amorphous La2O3–SiO2–TiO2 (47.1 mol% La2O3, 44.1 mol% SiO2, 8.8 mol% TiO2)
functional: ML-r²SCAN
remark: a learned potential made the glass
form. energy: -3.47 eV per atom

Ba3InAs3 [Cmce], As on Ba's site
functional: ML-DD-RSH-CAM
remark: further charges may be stable
(+1/0) level relative to the valence band maximum: 0.74 eV

ordered Cs1.5Na0.5Se [Ibam, No. 72]
functional: ML-r²SCAN+rVV10
electron effective mass m*: 0.31 mₑ

Fe-Ni-Hf compound Fe4Ni5Hf10 [R-3m, No. 166]
functional: ML-r²SCAN
compression modulus: 147 GPa

ordered In0.25Ga0.5Al0.25S [P3m1, No. 156]
functional: ML-r²SCAN
shear modulus μ: 15.7 GPa

bilayer PtTeSe
functional: ML-r²SCAN+rVV10
remark: this method failed a lab check
work of separation W_sep: 0.387 J/m2

RhIr5 [I4/mcm]
functional: ML-GGA-PBEsol
electrical resistivity at 300 K: 6.9 μΩ cm

Co-Ni-Mo-W compound CoNi14Mo4W13 [Pm-3m, No. 221]
functional: ML-r²SCAN
formation energy: 0.03 eV per atom

Sr0.5Pb0.5Zr0.75Sn0.25O3/Sr0.5Ca0.5Hf0.5Sn0.5O3 on SrHf0.5Ge0.5O3(001)
functional: an ML model of a dielectric-dependent hybrid+SOC
remark: this method failed a lab check
E_v(first layer) - E_v(second layer): 1.48 eV

Al0.875Ga0.125Sb/In0.75Ga0.25Sb on InAs(001)
functional: ML-HSE06+SOC
remark: this method failed a lab check
E_c(second layer) - E_c(first layer): -0.60 eV

hexagonal LaCu2(10-10) contact to rhombohedral Al2O3(0001)
functional: ML-r²SCAN+rVV10 with HSE06 band edges
remark: this method failed a lab check
n-type barrier height: 3.64 eV

ZnNH2Cl [Pmn2_1, No. 31]
functional: ML-r²SCAN
ε_s: 5.49

In2SnTe (indium tin telluride) [P4/nmm, No. 129]
functional: ML-r²SCAN+rVV10
compression modulus: 38.7 GPa

amorphous aluminum silicon lanthanum oxynitride (Si/(Al+Si+La) = 0.28, La/(Al+Si+La) = 0.21, N/(N+O) = 0.41)
functional: ML-r²SCAN+rVV10
remark: a learned potential made the glass
energy of formation from the elements: -2.46 eV per atom

crystalline Hf3AgN4 on amorphous HfSiO4 with 2 O/nm² between them
functional: ML-r²SCAN
remark: a learned potential made the glass
work per unit area to separate the interface without relaxation: 2.81 J/m2

cubic ScPt(111) contact to rhombohedral MnTiO3(0001)
functional: ML-r²SCAN+rVV10 with HSE06 band edges
remark: this method failed a lab check
n-type barrier height: 0.78 eV